Estimated by a model fitted to DFT

We ran ML-r2SCAN+rVV10 on F-43m BeSe(110) on Cmc21 Rb2S3(100) and found that its interfacial work of separation is 0.64 J m-2.

We ran ML-r2SCAN+rVV10 on NaCl (100) (Fm-3m) covered by BaCu4S3 (010) (Cmcm) and found that its interfacial work of separation is 0.38 J m-2.

When SrSn2As2 (0001) (R-3m) covered by TmAu (111) (Pm-3m) is calculated with ML-r2SCAN+rVV10, the interfacial work of separation is 1.57 J m-2.

We ran ML-r2SCAN+rVV10 on InF3 (11-20) (R-3c) covered by V (100) (Im-3m) (remark: this method failed a lab check: work of separation) and found that its interfacial work of separation is 2.55 J m-2.

We ran ML-r2SCAN+rVV10 on Bi2In4S9 (001) (P21/m) covered by KZnF3 (110) (Pm-3m) and found that its interfacial work of separation is 0.76 J m-2.

When Pm-3n V3Si(100) on Fm-3m YN(100) is calculated with ML-r2SCAN+rVV10 (remark: this method failed a lab check: work of separation), the interfacial work of separation is 2.41 J m-2.

When LaMg (100) (Pm-3m) covered by Ta2Ni (211) (I4/mcm) is calculated with ML-r2SCAN+rVV10, the interfacial work of separation is 2.7 J m-2.

We ran ML-r2SCAN+rVV10 on Ta2O5 (110) (C2/c) covered by Pd20Te7 (11-20) (R-3) (remark: this method failed a lab check: work of separation) and found that its interfacial work of separation is 0.88 J m-2.

We ran ML-r2SCAN+rVV10 on TlBiS2 (10-14) (R-3m) covered by Sc3InN (110) (Pm-3m) (remark: this method failed a lab check: work of separation) and found that its interfacial work of separation is 1.99 J m-2.

When NbN (100) (Fm-3m) covered by Pa (110) (I4/mmm) is calculated with ML-r2SCAN+rVV10, the interfacial work of separation is 3.08 J m-2.

When ZrSi (010) (Cmcm) covered by CuS2 (100) (Pa-3) is calculated with ML-r2SCAN+rVV10, the interfacial work of separation is 1.66 J m-2.

When P63/mmc Mg(0001) on Fm-3m Ir2P(110) is calculated with ML-r2SCAN+rVV10, the interfacial work of separation is 3.11 J m-2.

We ran ML-r2SCAN+rVV10 on KO (010) (Cmce) covered by NbN (10-12) (P-6m2) (remark: this method failed a lab check: work of separation) and found that its interfacial work of separation is 3.62 J m-2.

We ran ML-r2SCAN+rVV10 on MgAl2Se4 (0001) (R-3m) covered by RuAl (100) (Pm-3m) (remark: this method failed a lab check: work of separation) and found that its interfacial work of separation is 1.63 J m-2.

When Bi (01-12) (R-3m) covered by TbAs (100) (Fm-3m) is calculated with ML-r2SCAN+rVV10, the interfacial work of separation is 0.66 J m-2.

When C2/m Ni3Sn4(100) on Fd-3m YNi2(100) is calculated with ML-r2SCAN+rVV10, the interfacial work of separation is 3.13 J m-2.